Estimated by a model fitted to DFT

Task: estimate the surrogate HSE06 result for Y on Ga's site next to interstitial Mn in hexagonal GaN.
Answer: binding energy of the pair in charge state +1 0.27 eV

Task: estimate the ML-HSE06 result for N on Si's site next to interstitial F in 3C-SiC.
Answer: binding energy (positive if they attract) (Fermi level at the conduction band's bottom) 1.12 eV

Task: estimate the ML-predicted HSE06 result for interstitial O and a single Mg atom replacing Hf on neighbouring sites in monoclinic HfO2.
Answer: association energy for Mg_Hf(-2) + O_i(-2) → Mg_Hf–O_i(-4) -0.52 eV

Q: What does estimated HSE06 give for K on Hf's site next to La on Hf's site in HfZrO4 in Pc (an ordered alloy)?
A: The charge-conserving binding energy for K_Hf(+1) + La_Hf(-1) → K_Hf–La_Hf(0) is 0.25 eV.